Values estimated by a neural network for known or invented materials (not calculations).

Calculations on S vacancy in Cu2SiS3 (P42/mnm) with ML-r²SCAN with HSE06 band edges (remark: further charges may be stable) yield a trap level Et − Ev (+/0) of 0.29 eV.
Calculations on a Rh atom occupying a Ca lattice site in calcium scandium sulfide (CaSc2S4) (Pnma) with ML-r²SCAN with HSE06 band edges (remark: further charges may be stable) yield a trap level Et − Ev (+/0) of 0.58 eV.
With ML-r²SCAN with HSE06 band edges, we obtain for an Al atom occupying a Zn lattice site in zinc germanium diphosphide (I-42d) (remark: further charges may be stable) a trap level Et − Ev (+/0) of 1.85 eV.
With ML-r²SCAN+rVV10 with HSE06 band edges, we obtain for an O atom occupying a S lattice site in niobium trisulphide (P-1) (remark: further charges may be stable) a trap level Et − Ev (+/0) of 0.48 eV.